Compound & Symmetry & Theory & Energy of formation [eV/atom] \\
\hline
Au1 Ba5 Rh1 & C2/c & ML-r2SCAN & -0.33 \\